A fitted model's guesses (not calculations):

Task: estimate the ML-r2SCAN+rVV10 result for C17H12Sb2O4 in P-1.
Answer: distance to the next valence band 0.034 eV

Task: estimate the ML-DFT-r2SCAN result for ZnSr2Ge in Amm2.
Answer: states at Fermi level 0.330 per eV per atom

Q: What does ML-r2SCAN+rVV10 shifted to the HSE06 gap give for Ca3Se2S in Immm?
A: The efficiency of an ideal solar cell 0.5 μm thick by direct absorption is 0.0 %.

Task: estimate the ML-r2SCAN+U shifted to the HSE06 gap result for CuFe2ZnSi4Se12 in P-1.
Answer: birefringence at 589 nm 0.54